According to ML-DFT (r2SCAN), Nd2GaNi18Ag3 [R-3m, no. 166] has a K/μ of 2.39.
At the ML-DFT (r2SCAN) level, BaAuAl2Ge2 [P-3m1] shows a K/μ of 2.18.
At the ML-DFT (r2SCAN) level, Ac2TeS [P63/mmc] shows a K/μ of 1.89.
According to ML-DFT (r2SCAN), Ti6Ru7Al [R-3, no. 148] has a K/μ of 1.92.
At the ML-DFT (r2SCAN) level, SrZnAl2 [P2_1/m, no. 11] shows a K/μ of 1.45.
At the ML-DFT (r2SCAN) level, Sr3P6O6N8 [P-3, no. 147] shows a K/μ of 1.66.
At the ML-r2SCAN+rVV10 level, Sb8P3S5 [R-3m, no. 166] shows a K/μ of 1.90.
According to ML-DFT (r2SCAN), Hf2CuN [Cmcm, no. 63] has a K/μ of 2.05.
At the ML-DFT (r2SCAN) level, NdOsO4 [Pna2_1, no. 33] shows a K/μ of 2.25.
At the ML-DFT (r2SCAN) level, Ni3W2Al [P-3m1, no. 164] shows a K/μ of 2.67.
According to ML-DFT (r2SCAN), Hf6Al3Zn7Ga8Au6 [P-6, no. 174] has a K/μ of 2.34.
According to ML-DFT (r2SCAN), Ca10Ta3Al3Pd18Au4 [P-4m2, no. 115] has a K/μ of 3.04.